These calculated values have been blurred a little, so none is exact

Crystal & Space group & System & Functional & Remark & Result \\
\hline
orthorhombic YF$_{3}$ & - & migration of the Hf interstitial, +2 charge state & approximate r2SCAN meta-GGA & At the highest saddle the closed shell isn't the lowest electronic state & [0 1 0] migration barrier 1.87 eV \\
3C-SiC & - & migration of the B interstitial, +3 charge state & approximate HSE06 hybrid DFT & - & three-dimensional migration energy 3.01 eV \\
La2O3 & P-3m1 & N migration by the vacancy mechanism, hexagonal, on O's site, paired with a vacancy of O, charge -1 & approximate HSE06 hybrid DFT & At the highest saddle the closed shell isn't the lowest electronic state & 2D migration barrier in the (0 0 1) plane 1.96 eV \\
zircon-type ZrSiO$_{4}$ & - & migration of the Br interstitial, -1 charge state & approximate r2SCAN meta-GGA & In r2SCAN a form with the displaced host atom further from the guest, or the host further rearranged, lies up to 1.1 eV below the lowest compact form & [0 0 1] migration barrier 0.56 eV \\